## Ga2GeO5 [P6/m], nickel at the gallium position (NiGa)
ML-HSE06 results
remark: further charges may be stable
ε(0/+1) − E_v: 0.63 eV

## PbGa2O4 [Pnma], interstitial O
ML-HSE06 results
remark: further charges may be stable
ε(0/+1) − E_v: 0.68 eV

## shandite Co3InS2Sn, arsenic at the sulfur position (AsS)
ML-r²SCAN with HSE06 band edges results
remark: further charges may be stable
ε(0/+1) − E_v: 0.17 eV

## SrSeO4 [I41/a], interstitial O
ML-r²SCAN with HSE06 band edges results
remark: further charges may be stable
ε(0/+1) − E_v: 1.80 eV

## AlVO4 [C2/m], V on Al's site
ML-HSE06 results
remark: further charges may be stable
ε(0/+1) − E_v: 2.46 eV

## stannic selenite [P2_1/c], nitrogen at the oxygen position (NO)
ML-HSE06 results
remark: further charges may be stable
ε(0/+1) − E_v: 1.58 eV

## O15Pb4Sn3Zn3 [R-3], aluminum at the zinc position (AlZn)
ML-DD-RSH-CAM results
remark: further charges may be stable
ε(0/+1) − E_v: 2.70 eV

## zirconium tungstate phosphate [Pbcn], aluminum at the zirconium position (AlZr)
ML-HSE06 results
remark: further charges may be stable
ε(0/+1) − E_v: 0.64 eV